Estimated by a model fitted to DFT

ML-estimated r²SCAN+rVV10 predicts that CaAg(010) deposited on RbYS2(10-14) (remark: this method failed a lab check: work of separation) has a W_sep of 0.92 J/m2.
ML-estimated r²SCAN+rVV10 gives TiSi(001) deposited on CuAlS2(101) (remark: this method failed a lab check: work of separation) a W_sep of 1.45 J/m2.
ML-estimated r²SCAN+rVV10 predicts that K2Te(110) deposited on NbFeSb(110) has a W_sep of 1.01 J/m2.
ML-estimated r²SCAN+rVV10 predicts that P63/mmc Er(0001) on Fm-3m KF(100) (remark: this method failed a lab check: work of separation) has a W_sep of 0.4 J/m2.
ML-estimated r²SCAN+rVV10 predicts that Li2Te(111) deposited on AlGaAs2(001) [zincblende (100)] has a W_sep of 0.56 J/m2.
ML-estimated r²SCAN+rVV10 predicts that Ti6Ge5(010) deposited on cubic LaAlO3(110) (remark: this method failed a lab check: work of separation) has a W_sep of 2.3 J/m2.
ML-estimated r²SCAN+rVV10 gives Ta2Se3(10-1) deposited on NbRuSb(110) (remark: this method failed a lab check: work of separation) a W_sep of 1.09 J/m2.
ML-estimated r²SCAN+rVV10 gives LuVO4(110) deposited on CaSnF6(01-12) a W_sep of 0.79 J/m2.
ML-estimated r²SCAN+rVV10 gives AuZn(110) deposited on Nb5Ge3(211) a W_sep of 2.84 J/m2.
ML-estimated r²SCAN+rVV10 predicts that MoGe2(101) deposited on NiGe(011) has a W_sep of 2.89 J/m2.
ML-estimated r²SCAN+rVV10 predicts that Pt5Se4(001) deposited on Rb2S5(001) (remark: this method failed a lab check: work of separation) has a W_sep of 0.58 J/m2.
ML-estimated r²SCAN+rVV10 gives VH2(110) deposited on In2O3(110) (remark: this method failed a lab check: work of separation) a W_sep of 2.36 J/m2.
ML-estimated r²SCAN+rVV10 predicts that Pm-3m SrMg(100) on I-4 Zr3Te(100) has a W_sep of 2.03 J/m2.
ML-estimated r²SCAN+rVV10 predicts that Co2FeSi(111) deposited on Ta3N5(001) (remark: this method failed a lab check: work of separation) has a W_sep of 3.59 J/m2.
ML-estimated r²SCAN+rVV10 gives NbO(100) deposited on CaZn2P2(0001) (remark: this method failed a lab check: work of separation) a W_sep of 1.54 J/m2.
ML-estimated r²SCAN+rVV10 predicts that Fe3C(110) deposited on ScSe(100) has a W_sep of 2.12 J/m2.
ML-estimated r²SCAN+rVV10 gives As2Te3(100) deposited on Ba2CaWO6(101) a W_sep of 0.45 J/m2.
ML-estimated r²SCAN+rVV10 predicts that V3Ge(111) deposited on Co2AlSi2(0001) has a W_sep of 4.7 J/m2.
ML-estimated r²SCAN+rVV10 predicts that I41/amd YSi2(001) on I4/mmm Ba2ZnN2(001) (remark: this method failed a lab check: work of separation) has a W_sep of 1.08 J/m2.
ML-estimated r²SCAN+rVV10 predicts that In(001) deposited on Ga(001) has a W_sep of 1.03 J/m2.
ML-estimated r²SCAN+rVV10 gives Si(111) deposited on Mg3Sb2(0001) a W_sep of 1.52 J/m2.
ML-estimated r²SCAN+rVV10 gives NiF2(101) deposited on Ca4As2O(101) a W_sep of 1.17 J/m2.
ML-estimated r²SCAN+rVV10 predicts that V3Sn(100) deposited on Nb3Te4(10-10) has a W_sep of 2.05 J/m2.
ML-estimated r²SCAN+rVV10 predicts that β-W(100) deposited on AgScO2(01-12) (remark: this method failed a lab check: work of separation) has a W_sep of 2.53 J/m2.
ML-estimated r²SCAN+rVV10 gives Bi2O2Se(112) deposited on Sr4P2O(110) a W_sep of 1.04 J/m2.
ML-estimated r²SCAN+rVV10 predicts that trigonal GeO2(10-11) deposited on NaCl(110) has a W_sep of 0.69 J/m2.
ML-estimated r²SCAN+rVV10 gives LiI(110) deposited on RbDyO2(10-14) a W_sep of 0.57 J/m2.
ML-estimated r²SCAN+rVV10 gives AgCl(100) deposited on CuPN2(101) a W_sep of 1.4 J/m2.
ML-estimated r²SCAN+rVV10 gives Fm-3m NbN(100) on F-43m YNiBi(110) (remark: this method failed a lab check: work of separation) a W_sep of 1.61 J/m2.
ML-estimated r²SCAN+rVV10 gives Cu3Au(111)/LaOBr(001) (remark: this method failed a lab check: a work of adhesion's change between two substrates) a W_sep of 0.42 J/m2.
ML-estimated r²SCAN+rVV10 gives Au(001)/YVO4(100) (remark: this method failed a lab check: a work of adhesion's change between two substrates) a W_sep of 0.63 J/m2.
ML-estimated r²SCAN+rVV10 gives Pm-3m Ni3Si(100) on P-4m2 Ga2AsP(001) [zincblende (100)] (remark: this method failed a lab check: work of separation) a W_sep of 3.26 J/m2.